Learned estimates of DFT results for known or invented materials:

With ML-r²SCAN, we obtain for magnesium silicon nitride (Pmc2<sub>1</sub>) a predicted bandgap energy of 3.78 eV.